Estimated by a model fitted to DFT

| formula | functional | remark | work of separation [J/m²] |
|---|---|---|---|
| fcc Cu(111)/orthorhombic FeSe<sub>2</sub>(001) stack | surrogate r2SCAN+rVV10 | this method failed a lab check: work of separation | 1.93 |
| Cmc21 ZrGeTe4(010) on P-4m2 CdZnTe2(100) [zincblende (110)] | surrogate r2SCAN+rVV10 | - | 0.16 |
| hexagonal NbSi<sub>2</sub>(10-11)/β-Co(100) stack | surrogate r2SCAN+rVV10 | - | 4.84 |
| AlB2-type YbSi<sub>2</sub>(10-11)/monoclinic Pt<sub>3</sub>Si(11-1) stack | surrogate r2SCAN+rVV10 | - | 2.97 |
| orthorhombic NiGe(011)/rhombohedral Y<sub>2</sub>C(10-14) stack | surrogate r2SCAN+rVV10 | - | 2.29 |
| hexagonal Hf(10-10)/WC-type ZrTe(11-20) stack | surrogate r2SCAN+rVV10 | - | 2.48 |
| orthorhombic MgSiN<sub>2</sub>(010)/orthorhombic Sr<sub>2</sub>Si(100) stack | surrogate r2SCAN+rVV10 | - | 1.19 |
| trigonal Te(10-10)/stannite-type Cu<sub>2</sub>CdSnTe<sub>4</sub>(101) stack | surrogate r2SCAN+rVV10 | - | 0.38 |
| tetragonal GeO<sub>2</sub>(100)/cubic MnO(100) stack | surrogate r2SCAN+rVV10 | - | 0.78 |
| cubic CaS(100)/cubic NaBr(100) stack | surrogate r2SCAN+rVV10 | - | 0.76 |
| CsCl-type YAg(100)/orthorhombic V<sub>6</sub>Si<sub>5</sub>(010) stack | surrogate r2SCAN+rVV10 | - | 3.24 |
| γ-Ni(100)/tetragonal Nb<sub>3</sub>Si<sub>2</sub>(100) stack | surrogate r2SCAN+rVV10 | - | 4.83 |
| tetragonal TaO<sub>2</sub>(110)/cubic Si(100) stack | surrogate r2SCAN+rVV10 | this method failed a lab check: work of separation | 1.88 |
| orthorhombic AuSn<sub>4</sub>(001)/B3 AlSb(110) stack | surrogate r2SCAN+rVV10 | this method failed a lab check: work of separation | 0.74 |
| L12 NbRh<sub>3</sub>(100)/tetragonal WSi<sub>2</sub>(110) stack | surrogate r2SCAN+rVV10 | - | 5.03 |
| tetragonal Sn(100)/tetragonal BaAu<sub>2</sub>O<sub>4</sub>(110) stack | surrogate r2SCAN+rVV10 | this method failed a lab check: work of separation | 2.07 |